Formula, Symmetry, Functional, low-frequency dielectric constant
KLiEuVO₅, "P4/nmm, no. 129", ML-r²SCAN and HSE06, 11.5
TiSnBO3N, P3, ML-PBEsol+U, 16.3